Formula & Functional & Remark & Density [g/cc] \\
\hline
a-InGaSiSnO$_{x}$ (In:Ga:Si:Sn = 56:18:14:12) & ML-r2SCAN+rVV10 & a learned potential made the glass & 5.96 \\
amorphous hafnium silicon zirconium oxide (Hf$_{0.39}$Si$_{0.32}$Zr$_{0.29}$O$_{2}$) & ML-r2SCAN+rVV10 & a learned potential made the glass & 5.92 \\